Properties predicted by machine learning for known or invented materials (not first-principles results):

Mg₂ZnHgTe₄ (space group P1, triclinic); ML-HSEsol (remark: without LO-TO splitting); maximum zone-center phonon frequency (no LO-TO splitting): 264 cm⁻¹
amorphous Ge₃₆Te₃₂Se₂₂S₁₀; ML-r2SCAN+rVV10 (remark: a learned potential made the glass); ΔE_f: -0.07 eV per atom
MoO2(OH)2 (space group Cmce), (110) surface, from the bulk band edges; ML-hybrid DFT (HSE06); ionization potential: 8.88 eV
GaP₂O₂N₃(010) surface (space group Cm, monoclinic); ML-DFT (r2SCAN); ionization potential: 6.46 eV
LiHfSbS₄ (space group I4̄, tetragonal); ML-DFT (r2SCAN); low-frequency dielectric constant: 30.7
β-Al₀.₅In₀.₅GaO₃–β-AlGaO₃ heterointerface (substrate: β-AlIn₀.₅Ga₀.₅O₃(2̄01)); an ML model of a dielectric-dependent hybrid+SOC (remark: this method failed a lab check); VBO (first layer − the second layer): 0.48 eV
D88 Ti₅Si₃ (101̄0)/orthorhombic ScAlN₂ (100) [wurtzite (11-20)] contact; ML-r2SCAN+rVV10 with HSE06 band edges (remark: this method failed a lab check); φ_Bn: 1.42 eV
Zn₀.₀₆₂₅Mg₀.₉₃₇₅S₀.₆₈₇₅Se₀.₃₁₂₅–InAs₀.₈₁₂₅P₀.₁₈₇₅ heterointerface (substrate: InP(001)); ML-HSE06+SOC (remark: this method failed a lab check); CBO (second layer − the first layer): -1.18 eV